# Learned estimates of DFT results for real and hypothetical materials (not simulated directly)

Calculations on a (101) slab of K1 O6 Rh3 in No. 12 with ML-r²SCAN yield a work function of 4.6 eV. With ML-HSE06 + SOC, we obtain for GaP₀.₀₆₂₅As₀.₉₃₇₅/GaP₀.₅₆₂₅As₀.₄₃₇₅ grown on GaAs(110) (remark: this method failed a lab check) a valence band discontinuity ΔEv (positive if higher in GaAs₀.₉₃₇₅P₀.₀₆₂₅) of 0.2 eV.